Machine-learning estimates for known or invented materials (not first-principles results):

Formula, Space group, Case, Theory, Remark, Result
Pa-3 PdSb2(111) on F-43m Li2AgSb(110), -, -, ML-r2SCAN+rVV10 with HSE06 band edges, this method failed a lab check, barrier height Φ_Bn 1.02 eV
rhombohedral BiInO3, "R-3, No. 148", -, ML-r2SCAN+rVV10, without LO-TO splitting, ω_max(Γ) 600 cm-1
monoclinic Al3AsS3, "P21/m, No. 11", (100) surface, ML-r2SCAN+D4, -, ionisation energy 5.95 eV
rhombohedral KRuS2, "R-3m, No. 166", -, ML-r2SCAN meta-GGA, -, bulk elastic modulus 71 GPa
monoclinic C12H14Br2O4N2Pb, "P21/c, No. 14", -, ML-r2SCAN+rVV10, -, conduction-band effective mass 4.0 mₑ
tetragonal CuZnCr2O8, "I-4m2, No. 119", 300 K, ML-r2SCAN meta-GGA, -, κ_lat without phonon-isotope scattering 1.64 W/(m·K)
monoclinic RbGd(NH2)4, "C2/c, No. 15", "(061) surface, from the bulk band edges", ML-HSE06 hybrid DFT, -, ionisation energy 4.91 eV
orthorhombic Li2AuRhS4, "Pbam, No. 55", (100) surface, ML-r2SCAN meta-GGA, -, ionisation energy 5.09 eV
largely disordered Ca on amorphous Al2O3 with 2 O/nm² between them, -, -, ML-r2SCAN meta-GGA, a learned potential made the glass; this method failed a lab check, WF_eff 3.13 eV
monoclinic Pb2Mn(OH)6, "C2, No. 5", -, ML-r2SCAN+U and HSE06, -, static ε_r 16.9
Fr4Li3V2Si3Ag2Se14, R3, -, ML-r2SCAN+rVV10, -, bulk elastic modulus 21.2 GPa
monoclinic Mn2WN3, "Cm, No. 8", -, ML-r2SCANh, without LO-TO splitting, ω_max(Γ) 799 cm-1
"S-Te-Si glass (38 at.% Te and 13 at.% Si, balance S)", -, -, ML-r2SCAN+rVV10, a learned potential made the glass, elastic modulus 15.7 GPa
interface of InxGa1−xAs (x = 0.75) with GaAs1−xSbx (x = 0.6875) (substrate: AlAs0.375Sb0.625(001)), -, -, ML-HSE06 + spin-orbit coupling, this method failed a lab check, valence band lineup (first layer measured from the second layer) -0.46 eV
trigonal ZnSb2O6, "P-31m, No. 162", "O_i migration, path: the easiest", ML-r2SCAN on a learned potential's paths, -, barrier height for migration 1.21 eV
"Si-Se-Ge glass (40 at.% Se and 17 at.% Ge, balance Si)", -, -, ML-r2SCAN+D3, a learned potential made the glass, formation energy -0.19 eV per atom
"Si0.844N0.156:H glass (23 at.% H, ρ = 2.137 g/cm³)", -, -, ML-r2SCAN+rVV10, a learned potential made the glass, formation energy -0.02 eV per atom
Sc3FeC4 on N-terminated diamond(001), -, -, ML-r2SCAN meta-GGA, -, γ_int 1.59 J m-2
monoclinic MgTe2Si4O12, "C2, No. 5", -, ML-HSE06 hybrid DFT, -, clamped-ion dielectric permittivity ε(∞) 3.09
hexagonal Hf6NiAg2, "P-62m, No. 189", -, ML-PBEsol + spin-orbit coupling, -, bulk resistivity at room temperature 87 micro-ohm cm
amorphous N73Ir24Hf3, -, -, ML-r2SCAN meta-GGA, a learned potential made the glass; the modulus is about 15% above a fully relaxed glass's, elastic modulus 98 GPa
"monoclinic PbTi3O7(001) on top of cubic GaP(111)A, lattice match 2", -, -, ML-r2SCAN+rVV10, this method failed a lab check, work of separation 1.14 J m-2
hexagonal Rb2In2As2O, "P63/mmc, No. 194", "(10-10) surface, from the bulk band edges", ML-HSE06 hybrid DFT, -, ionisation energy 3.63 eV
rhombohedral Al6WO12, "R-3, No. 148", -, ML-r2SCAN+rVV10, -, modulus of rigidity (G) 139 GPa